At the ML-r2SCAN meta-GGA level, VWSr$_2$ (P4/mmm, No. 123) shows a magnetisation of 0.015 T. At the ML-r2SCAN meta-GGA level, Li$_2$Ir$_2$O$_7$ (Imma, No. 74) shows a magnetisation of 0.008 T.